Formula; Symmetry; Case; Theory; Remark; Result
Tb2La; P-62m; -; ML-DFT-r2SCAN; -; bulk elastic modulus 33.7 GPa
Ti4SiGeO12; Cc; (11-1) surface; ML-DFT-r2SCAN; -; specific surface energy 1.07 J/m²
a-Se69S23W8; -; -; ML-r2SCAN+rVV10; a learned potential made the glass; per-atom formation energy -0.03 eV atom⁻¹
As2MnBr4; I-42m; -; ML-DFT-HSE06; -; estimated energy gap 2.70 eV
a-Se57Te40As3; -; -; ML-r2SCAN with HSE06's shift; "a learned potential made the glass; this method failed a lab check"; estimated optical band gap (Tauc) 0.78 eV
BiPtNbO6; P-31c; -; ML-DFT-HSE06; -; estimated energy gap 2.40 eV
PdBi2 on AlGaN2(0001); -; -; ML-r2SCAN with HSE06 band edges; this method failed a lab check; Schottky barrier Φ_n 1.47 eV
SiSn (Sn content 6.25%)/Si0.0625Ge0.84375Sn0.09375 heterostructure on a (001) Si substrate; -; -; ML-HSE06 with spin–orbit coupling; this method failed a lab check; E_c(Si0.0625Ge0.84375Sn0.09375) - E_c(Si0.9375Sn0.0625) 0.29 eV
film of LaBr3(10-10) (P6_3/m) on CsICl2(12-32) (R-3m); -; -; ML-r2SCAN+rVV10 with HSE06 band edges; -; E_v(LaBr3) - E_v(CsICl2) -0.67 eV
LaIr2/CdS(0001); -; -; ML-r2SCAN with HSE06 band edges; this method failed a lab check; Schottky barrier Φ_n -0.39 eV
Rb6Br2Cl3F(101) surface; C2/m; from the bulk band edges; ML-DFT-HSE06; -; ionization potential 6.50 eV
Co2La6Sr21GeO32; P4/mmm; neutral missing O atom (V_O), oxygen-rich environment; ML-DFT-r2SCAN; -; defect formation energy 5.60 eV
V2In2O7; P-1; -; ML-DFT-HSE06; -; estimated energy gap 1.88 eV
Ta2SnO6; P4/nmm; -; ML-DFT-r2SCAN; -; shear modulus μ 69 GPa
NbB2/H-terminated diamond(111); -; -; ML-r2SCAN with HSE06 band edges; this method failed a lab check; Schottky barrier Φ_n 4.74 eV
YWCo2; C222; -; ML-DFT-r2SCAN; -; estimated energy gap 0.00 eV
CsDyHgTe3; Cmcm; -; ML-r2SCAN+rVV10; -; CBM effective mass 0.35 m₀
Sc3SbCo4; C2221; -; ML-DFT-r2SCAN; -; estimated energy gap 0.00 eV
Nd4Ti5GeSb6; P63/mcm; (10-10) surface; ML-RPBE; -; ΔE_H (RPBE) -0.80 eV
V5AlMn2O16; P-31m; -; ML-PBEsol+U; -; high-frequency dielectric constant ε_∞ 5.37
Cu3Au(111)/ZrO2(110) (polar orthorhombic hafnia structure) interface; -; -; ML-r2SCAN+rVV10 with HSE06 band edges; -; Schottky barrier Φ_n 2.34 eV
RhZnSc2O6; P2_1/c; -; ML-DFT-HSE06; -; high-frequency dielectric constant ε_∞ 6.22
Ti2Ca2TeO9; P6_322; -; ML-DFT-r2SCAN; -; ε(0) 16.7
Ni6CdAl8Lu6; Immm; -; ML-r2SCAN+rVV10; -; shear modulus μ 62 GPa
MoLu2O6; P2_1; -; ML-DFT-r2SCAN; -; formation energy -3.16 eV atom⁻¹
PbAl2Se4O12; P1; -; ML-DFT-r2SCAN; -; bulk elastic modulus 58 GPa
HgCs2Br4(001) surface; Pnma; -; ML-DFT-r2SCAN; -; ionization potential 6.13 eV
Zr9MoPbN9; P-42m; -; ML-DFT-r2SCAN; -; ρ(300 K) 45.7 μΩ·cm
CdAg7(110) surface; Fm-3m; -; ML-DFT-r2SCAN; -; specific surface energy 1.00 J/m²
As2S3; P-1; Sb at the As position (Sb_As); ML-DD-RSH-CAM; further charges may be stable; donor level (+/0) above E_v 0.32 eV
Ti3WRe2; Cmmm; -; ML-DFT-r2SCAN; -; bulk elastic modulus 224 GPa
CaGa; Pbcm; -; ML-DFT-r2SCAN; -; ρ(300 K) 80 μΩ·cm